Output of a DFT surrogate for possibly hypothetical materials.

Within ML-DFT (r2SCAN), Ga10Si2Ge3Se5 (No. 166) is found to have a K_0 of 49 GPa.
Within ML-hybrid DFT (HSE06), Si on B's site in BPO4 (I-4) (remark: further charges may be stable) is found to have a (-1/0) thermodynamic transition level above the valence band edge of 7.2 eV.
Within ML-DFT (r2SCAN), iodine in silver at 400 K is found to have a grain boundary segregation free energy of -0.7 eV.
CuMgP2O7(100) surface (No. 14) was studied in ML-DFT (r2SCAN), where its ionization potential (IP) equals 7.1 eV.
Within an ML model of the study of adsorption in HSE06+D4 (starting from r2SCAN's structures), the (001) surface plane of GdPd2Ga intermetallic (No. 10) is found to have an energy of adsorption of OH from the D4-corrected HSE06 hybrid functional of -1.6 eV.
Within ML-r2SCAN with hybrid band edges, the amorphous B0.8Ge0.2O1.16N0.29–GaN interface (remark: a learned potential made the glass; this method failed a lab check) is found to have a ΔE_c (insulator minus the semiconductor) of 3.4 eV.
Within ML-DFT (r2SCAN), the (110) surface plane of AlNb2Pd4 intermetallic (No. 139) is found to have a surface energy of 1.8 J/m².
Within ML-r2SCAN+rVV10 with HSE06 band edges, orthorhombic AlGaN2 (100) [wurtzite (11-20)] with a spinel ZnRh2O4 (110) overlayer is found to have a valence band offset of the film with respect to the substrate of 0.5 eV.